Wherever a method is named below, the value is a machine-learned estimate of what it would give, not a calculation or measurement. Some random noise has been added.

When As on O's site next to Te on O's site in Si2N2O (Cmc21) is treated with ML-HSE06, the binding energy (positive if they attract) (between neutral defects) is -0.3 eV.
The ML-HSE06 number for the incremental interstitial binding energy of the defect in diamond-cubic germanium made by adding an extra Fe atom between lattice sites to a cluster of one Bi substituted next to a vacancy (remark: all defects neutral) is about 2.82 eV.
For the pairing energy for neutral pair from neutral constituents (positive = bound) of Te$_{O}$–W$_{i}$ in ferroelectric orthorhombic HfO$_2$, ML-HSE06 yields 0.5 eV.
In the ML-r2SCAN description of Sb(0001)/B-ended ZrB₂(0001) (aluminium diboride type) with N at a coverage of 1.00 ML between film and substrate (remark: not checked against measurements), the impurity-modified work of separation is 0.2 J m⁻².
The short answer is that the ML-r2SCAN segregation energy (best interface site versus semiconductor bulk, negative values favour pile-up) for the Sc_i defect at the junction of EuSi₂ and Ge(110) (remark: an idealized interface) is about -1.9 eV.
According to ML-r2SCAN, the relaxed separation energy per unit area for the interface between Tl(0001) and TaN-ended TaN(112̄1) (ε-TaN structure) containing Al at a dose of 1.2e15 cm^-2 (remark: not checked against measurements) equals 0.9 J m⁻².
The entry for Bi on Si's site next to Cu on Ge's site in zinc-blende SiGe (F-43m, an ordered alloy) records the ML-HSE06 binding energy (positive if they attract) (between neutral defects) as 1.7 eV.
Density functional theory with ML-r2SCAN puts the relaxed separation work for the Ag(001)/Pd₂Si(112̄1) (Fe2P type) interface after the addition of 2.8 C atoms per square nanometre (remark: not checked against measurements) at about 1.5 J m⁻².
For the interfacial segregation energy of one Cu atom in an interstitial position at an interface site in the TiN/Si(001) stack (remark: an idealized interface), ML-r2SCAN yields about -1.56 eV.
The table lists the ML-r2SCAN segregation energy (dopant energy at the best interface site minus that inside the semiconductor) for Zn on a host lattice site placed at the Al-on-Si(111) interface (remark: an idealized interface) as about -1.6 eV.
The ML-r2SCAN value of the segregation energy (best interface site versus semiconductor bulk, negative values favour pile-up) for the a-Ta₀.₇La₀.₃O₂.₂/Si(001) heterointerface hosting B on a host lattice site (remark: an idealized interface; a learned potential made the glass) is about -0.3 eV.
Our ML-HSE06 estimate of the interstitial trapping energy (energy before capture minus energy after, neutral charge states throughout) for a cluster of four Si substituted next to a vacancy in diamond-cubic germanium after capturing interstitial Hf is about 3.77 eV.
Modelling the Yb/SiGe(110) interface with Zn substituting for Si (remark: an idealized interface) with ML-r2SCAN, one finds that the segregation energy per atom (most stable interface position minus a position inside the semiconductor) is -1.62 eV.
